Estimated by a model fitted to DFT

crystal	case	theory	remark	(+2/+3) charge transition level above the VBM [eV]
monoclinic HfO₂	chromium–oxygen complex (Crᵢ–Oᵢ)	estimated HSE06	shallow levels aren't counted	1.19